{"formula": "RbIn5S8", "sg": "C2/m, monoclinic", "case": "point defect Sr(Rb)", "xc": "ML-DD-RSH-CAM", "remark": "further charges may be stable", "(+/0) level relative to the valence band maximum [eV]": 2.7}
{"formula": "Al4TiO8", "sg": "C2/m, monoclinic", "case": "point defect Nb(Ti)", "xc": "ML-HSE06", "remark": "further charges may be stable", "(+/0) level relative to the valence band maximum [eV]": 3.3}
{"formula": "Ca2LaBiO6", "sg": "R-3, rhombohedral", "case": "point defect H(i)", "xc": "ML-r2SCAN with HSE06 band edges", "remark": "further charges may be stable", "(+/0) level relative to the valence band maximum [eV]": 3.0}
{"formula": "NiGeN2", "sg": "P-1", "case": "N vacancy", "xc": "ML-DD-RSH-CAM", "remark": "further charges may be stable", "(+/0) level relative to the valence band maximum [eV]": 1.7}